ML estimates for known or invented materials:

| formula | space group | case | theory | estimated gap at face [eV] |
|---|---|---|---|---|
| TlReO4 | Pnma | (100) surface | ML-r2SCAN | 3.7 |
| C14H28CoN2O12 (100) | No. 2 | - | ML-r²SCAN+U+rVV10 | 2.2 |
| MoVAlO6 (110) | No. 102 | - | ML-r²SCAN+U | 0.6 |
| Hf2N2S (10-10) | No. 164 | - | ML-r2SCAN | 1.2 |
| Be3P2 (110) | No. 206 | - | ML-r2SCAN | 1.1 |
| Mg2Si3O8 (111) | No. 12 | - | ML-r2SCAN | 5.1 |
| V3Li3Na4Ba4O15 (010) | No. 2 | - | ML-r2SCAN | 3.4 |
| ZnBe2N2 (20-1) | No. 12 | - | ML-r2SCAN | 2.0 |
| CaAg2Ti2O6 (01-15) | No. 148 | - | ML-r2SCAN | 2.2 |
| ordered Mg0.4Cd0.6Te (001) | No. 119 | - | ML-r²SCAN+rVV10 | 1.7 |
| In2SeS | P-3m1 | (0001) surface | ML-r²SCAN+rVV10 | 1.1 |
| BaAsPO6 (100) | No. 44 | - | ML-r2SCAN | 3.5 |